Ba₂Hf₇AlHO₁₈ in P1̄, No. 2 by ML-DD-RSH-CAM with spin-orbit coupling -> estimated E_g 7.37 eV
Zn₂V₂O₇ in C2/c, No. 15, hafnium-on-vanadium substitution, growth conditions giving the lowest defect formation energy by ML-r2SCAN with HSE06 band edges (remark: further charges may be stable) -> defect formation energy with E_F halfway between the VBM and CBM 1.98 eV
La₂O₂Se in P3̄m1, No. 164, iron-on-lanthanum substitution by ML-r2SCAN with HSE06 band edges (remark: further charges may be stable) -> (0/-1) defect level above the top of the valence band 1.50 eV
benitoite-type KCdP₃O₉ by ML-r²SCAN -> effective mass of a hole (m*_h) 4.0 m_e
alpha-Al, Si at infinite dilution by ML-r²SCAN -> dissolution energy from the elemental solute 0.66 eV
NbVCo₂Si₂ in Pm, No. 6, (110) slab, from the bulk band edges by ML-r²SCAN -> ionization potential 4.72 eV
Y₂Ge₄Te₁₁ in R3̄c, No. 167 by ML-r²SCAN -> estimated E_g 0.86 eV
SrCuSi₂O₆ in C2/c, No. 15 by ML-HSE -> electronic contribution to the dielectric constant 2.98
Zn₄Y₆O₁₂Te in I4̄3m, No. 217, at T = 300 K by ML-r²SCAN -> lattice contribution to thermal conductivity in the isotopically pure limit 3.7 W/(m K)
In8As7P in F-43m by ML-r²SCAN -> ε_∞ (r2SCAN) 12.7
MgS₂ in Pa3̄, No. 205, at T = 300 K by ML-r²SCAN -> lattice contribution to thermal conductivity in the isotopically pure limit 11.9 W/(m K)
orthorhombic PtGe (011) covered by tetragonal CuGaSe₂ (110) by ML-r2SCAN+rVV10 (remark: this method failed a lab check) -> ideal work of separation (W_sep) 0.97 J/m²
MgZn₂MnS₄ in I4̄2m, No. 121 by ML-r²SCAN -> bulk modulus B_0 69 GPa
Sb₂S₃ in C2/m, No. 12, nitrogen-on-sulfur substitution, growth conditions giving the lowest defect formation energy by ML-r2SCAN+rVV10 with HSE06 band edges (remark: further charges may be stable) -> defect formation energy with E_F halfway between the VBM and CBM 2.22 eV
AgZn₂GaO₄ in I4̄2m, No. 121, (101) slab, from the bulk band edges by ML-HSE -> ionization potential 6.64 eV
Pu₃GaV₇PO₂₄ in P1, No. 1 by ML-HSE -> ΔE_f -2.69 eV per atom
Si₃N₄ (0001) (β-silicon nitride type)–Ta (110) interface by ML-r2SCAN+rVV10 (remark: this method failed a lab check) -> separation work 3.37 J/m²
HfTi₂N₃ in P3̄m1, No. 164 by ML-r²SCAN -> ΔE_f -1.90 eV per atom
interface of InAs with Al₀.₃₇₅In₀.₆₂₅Sb (substrate: InP(110)) by ML-HSE06 + SOC (remark: this method failed a lab check) -> band offset CBM(In₀.₆₂₅Al₀.₃₇₅Sb) − CBM(InAs) 0.73 eV
Te14PtSn in Cmmm, (041) surface by an ML model of the study of adsorption in HSE06+D4 (starting from r2SCAN+rVV10's structures) -> energy of adsorption of CO from the D4-corrected HSE06 hybrid functional -0.38 eV
Sm₃Cu₃Sb₄ in I4̄3d, No. 220, interstitial magnesium by an ML model of the study of a defect (r2SCAN, against HSE06's band edges) (remark: further charges may be stable) -> ΔH_f of the defect at E_F = E_VBM + E_g/2 in its most favorable growth limit 3.66 eV
amorphous silicon-tellurium (24 at.% Si and 76 at.% Te) by ML-r2SCAN+D3 (remark: a learned potential made the glass) -> ΔE_form 0.04 eV per atom
La₃AlTiTe₇ in P6₃, No. 173, magnesium-on-aluminum substitution by ML-HSE (remark: further charges may be stable) -> (0/-1) defect level above the top of the valence band 0.06 eV
Mn3Be3Si5Tc in F-43m, (311) surface by ML-r²SCAN -> electron work function 4.49 eV